Estimates for ideal, clean interfaces

[ML-estimated r2SCAN+rVV10] Fm-3m LaS(100) on Fm-3m NaH(100) (remark: this method failed a lab check: work of separation): work of separation W_sep = 0.4 J/m2